The following values are all machine-learning estimates of the named functional's results, rather than calculations or measurements. Some random noise has been added.

The entry for the complex formed when interstitial B joins the NV cluster in Si-I records the ML-estimated HSE06 incremental binding energy (separate cluster and interstitial minus the combined complex, all neutral) as 5.6 eV.
For reference, the ML-estimated HSE06 pairing energy for neutral defects (positive if bound) for a nearest-neighbor Se_Si–C_Ge pair in zinc blende SiGe (ordered alloy) is about 1.04 eV.
For the overall binding energy of a complex of one vacancy and one Al and three Be on adjoining lattice sites in diamond-cubic Ge (Fd-3m) (remark: all defects neutral), ML-estimated HSE06 yields 1.74 eV.
The ML-estimated HSE06 binding energy of the complex (neutral defects, positive = bound) for the (F_Ge–Mn_i) defect complex in Ge is about 2.3 eV.
Result for an interstitial O atom bound to the B3V complex in diamond cubic Si (Fd-3m) (remark: all defects neutral), ML-estimated HSE06 level, stepwise interstitial binding energy: 2.0 eV.
Property: interstitial trapping energy (energy before capture minus energy after, neutral charge states throughout); system: interstitial Pt bound to the dopant-decorated vacancy As3V in Si; ML-estimated HSE06 value: about 3.0 eV.
Checked the ML-estimated HSE06 Eb for neutral defects (positive if bound) for a defect pair of La at a substitutional site and a Ti interstitial defect (La_Ge–Tiᵢ) in diamond-cubic Ge and got 2.13 eV.
Going by ML-estimated HSE06, the E$_{bind}$ for neutral pair from neutral constituents (positive if bound) for the Co-Pd pair ($\mathrm{Co_{i}}$–$\mathrm{Pd_{Ge}}$) in diamond-cubic germanium should be 1.1 eV.
For the vacancy-centred P3AlV cluster in diamond-cubic Ge (remark: all defects neutral), we find the ML-estimated HSE06 cumulative binding energy to be about 4.5 eV.
Going by ML-estimated HSE06, the total association energy (energy released when the vacancy and all dopants come together, all species neutral) for a vacancy whose nearest neighbours include two Te and one As in Si-I should be 7.9 eV.
